Learned estimates of DFT results for materials that may not exist (not simulated directly)

We ran ML-r2SCAN meta-GGA on FeSiTe (space group Pbca, #61) and found that its shear modulus is 88 GPa.